Values estimated by a neural network for real and hypothetical materials (not calculations).

Calculations on Ni3MgCaB in P63/mmc with ML-r2SCAN yield a room-temperature resistivity of 13.2 μΩ cm.